- Cd2ZnSe3 (Imm2): ML-HSE06 estimated energy gap 1.7 eV